# Predictions of a model fitted to DFT for known or invented materials

When KTbP2O7·2H2O in P21/c, No. 14 is calculated with ML-r2SCAN+rVV10, the modulus of elasticity in shear is 26 GPa.
We ran ML-r2SCAN on Er2Ag2In in P4/mbm, No. 127 and found that its modulus of elasticity in shear is 30 GPa.
When Nd6Sm4O15 in P63, No. 173 is calculated with ML-r2SCAN, the modulus of elasticity in shear is 56 GPa.
When SrCoMnN2 in P4/m is calculated with ML-r2SCAN, the modulus of elasticity in shear is 50 GPa.